Predictions of a model fitted to DFT for known or invented materials

Ba7SrCaSi16Pb7O48 in Cmcm; ML-r2SCAN; reflectance below the gap: 0.079
Mg2Fe3CrO8 in R-3m; ML-HSE06; reflectance below the gap: 0.120
Y2O2(WO4) in I41/acd; ML-HSE06; reflectance below the gap: 0.109
Mg2Cd6Fe3Hg4Se15 in I-4m2; ML-r²SCAN and r²SCAN+rVV10; reflectance below the gap: 0.230
Sr3W2O9 in R-3c; ML-r²SCAN and HSE06; reflectance below the gap: 0.098
Rb2LiAlH6 in R-3m; ML-HSE06; reflectance below the gap: 0.080
C10H16CdN2O4Se4 in P-1; ML-HSE06; reflectance below the gap: 0.076
Ac2O2(SO4) in C2/c; ML-HSE06; reflectance below the gap: 0.083
LaBi2FeO6 in R3; ML-HSE06; reflectance below the gap: 0.156
Bi2Te2S in P-3m1; ML-HSE06; reflectance below the gap: 0.375
Bi11Y5O24 in C2; ML-HSE06; reflectance below the gap: 0.143
AgIn4AlTe8 in P-42m; ML-r²SCAN and r²SCAN+rVV10; reflectance below the gap: 0.250